Sr3Ru2Se9 (strontium ruthenium selenide) [R-3m, No. 166], (10-14) surface by ML-r2SCAN -> work function φ 4.76 eV
AcNb2Cr3O15 (actinium niobium chromium oxide) [C2/c, No. 15] by ML-r2SCAN+U -> CBM effective mass 5.5 m_0
Eu3Zn2AmO8 [Imm2] by ML-HSE06 -> predicted band-gap energy 1.35 eV
film of hexagonal YSi2(11-20) on CaCl2(100), coincidence cell 4 by ML-r2SCAN+rVV10 (remark: this method failed a lab check) -> work of separation per unit area 0.39 J m⁻²
KNa2BS3 [Pmmn] by ML-r2SCAN+rVV10 -> average lattice thermal conductivity κ_L at 300 K without isotope scattering (Boltzmann transport equation, r2SCAN) 0.83 W/m-K
Ba4P2O [I4mm], neutral Ba vacancy, Ba-rich by ML-r2SCAN+rVV10 -> formation energy E_f 3.36 eV
Al0.0625Ga0.9375Sb/In0.125Al0.75Ga0.125Sb on InAs(001) by ML-HSE06 + SOC (remark: this method failed a lab check) -> valence band step from the second layer to the first layer 0.25 eV
amorphous Ti0.73Zr0.27O2 by ML-r2SCAN+rVV10 (remark: a learned potential made the glass) -> density 4.40 g/cm3
Cd0.25Mg0.75Se0.75Te0.25/InGaAs (In fraction 0.5) heterostructure, (001) orientation, at the in-plane lattice constant of Al0.3125Ga0.6875As0.75Sb0.25 by ML-HSE06 + SOC (remark: this method failed a lab check) -> valence band step from the second layer to the first layer -0.90 eV
NiMoO3 (nickel molybdenum oxide) [Pm-3m, No. 221], (211) surface by ML-r2SCAN -> work function φ 4.84 eV
Fe0.61Ti0.23Zr0.09Co0.07 glass by ML-r2SCAN (remark: a learned potential made the glass) -> E_form 0.02 eV/atom
film of KYS2(0001) on SnTe(100) by ML-r2SCAN+rVV10 with HSE06 band edges -> valence band step from the substrate to the film 0.06 eV
CoSi2Pd [P-3m1, No. 164] by ML-r2SCAN -> K_0 179 GPa
intermetallic LaPt3Al2 [Cmcm, No. 63] by ML-r2SCAN -> predicted band-gap energy 0.00 eV
amorphous SiO2/HfO2 with a mixed-oxide dipole layer (50% La, 50% V, 3.6×10¹⁴ cations/cm²) by ML-r2SCAN (remark: a learned potential made the glass; this method failed a lab check; the HfO2 is largely crystalline) -> V_th shift -0.386 V
GaSb/InGaSb (In fraction 0.0625) heterostructure, (001) orientation, at the in-plane lattice constant of InAs by ML-HSE06 + SOC (remark: this method failed a lab check) -> valence band step from the second layer to the first layer -0.03 eV